NbGaSr4O8 (P21/c) by ML-DFT-r2SCAN => ΔE to next CB 0.03 eV
Al3PdCu2Zr3 (P-62m) by ML-DFT-r2SCAN => 11 component of the elastic stiffness tensor in Voigt notation 224 GPa
NiCuBa2 (Pmc21) by ML-DFT-r2SCAN => estimated band-gap energy (incl. SOC) 0.00 eV
Ag2Ga2Sr2LiF (Cmcm) by ML-DFT-r2SCAN => cohesive energy 3.19 eV/atom
AlGa4Cu3La2 (P-4m2) by ML-DFT-r2SCAN => product of bulk resistivity and mean free path (ρ_0λ) along the optimal axis 12.5 ×10⁻¹⁶ Ω m²
CoZnCl5 (Pm) by ML-r²SCAN+U => θ_CW -30 K
CaV(CO3)2 (R-3) by ML-r²SCAN+U => d(log moment)/d(log volume) 0.05
IrCuSr3O6 (C2/c) by ML-DFT-r2SCAN => zero-point energy (ZPE) 54.0 meV atom⁻¹